Surrogate-model predictions for possibly hypothetical materials (not first-principles results)

* PbSe2 [#14]: ML-r2SCAN+D4 (remark: without LO-TO splitting) highest zone-center phonon 242 cm⁻¹
* SrC2O4·2H2O [#14]: ML-r2SCAN+rVV10 (remark: without LO-TO splitting) highest zone-center phonon 3629 cm⁻¹
* Cu2InAlS4 [#82]: ML-r2SCAN+rVV10 (remark: without LO-TO splitting) highest zone-center phonon 430 cm⁻¹
* RbSr2Cl5 [#140]: ML-r2SCAN+rVV10 (remark: without LO-TO splitting) highest zone-center phonon 228 cm⁻¹
* ThMg2Si2 [#164]: ML-r2SCAN (remark: without LO-TO splitting) highest zone-center phonon 327 cm⁻¹
* FeAg(SeO4)2 [#12]: ML-HSE06 (remark: without LO-TO splitting) highest zone-center phonon 966 cm⁻¹
* Cs2PbZnO4 [#143]: ML-r2SCAN (remark: without LO-TO splitting) highest zone-center phonon 627 cm⁻¹
* Ba6SiS5 [#12]: ML-r2SCAN+rVV10 (remark: without LO-TO splitting) highest zone-center phonon 255 cm⁻¹
* Cr2SiGePd2O12 [#2]: ML-r2SCAN (remark: without LO-TO splitting) highest zone-center phonon 806 cm⁻¹
* AuAlO2 [#194]: ML-r2SCANh (remark: without LO-TO splitting) highest zone-center phonon 798 cm⁻¹
* Ag2MgSrS4 [#31]: ML-r2SCANh (remark: without LO-TO splitting) highest zone-center phonon 377 cm⁻¹
* Rb4In2S5 [#2]: ML-r2SCAN+rVV10 (remark: without LO-TO splitting) highest zone-center phonon 354 cm⁻¹
* Sn7Ti3O20 [#65]: ML-r2SCAN (remark: without LO-TO splitting) highest zone-center phonon 794 cm⁻¹
* Sr3TiVO7 [#107]: ML-r2SCAN+U (remark: without LO-TO splitting) highest zone-center phonon 746 cm⁻¹
* Ra3Sr9Fe8O24 [#139]: ML-r2SCAN+U (remark: without LO-TO splitting) highest zone-center phonon 680 cm⁻¹
* MgSiTe3 [#162]: ML-r2SCAN+rVV10 (remark: without LO-TO splitting) highest zone-center phonon 437 cm⁻¹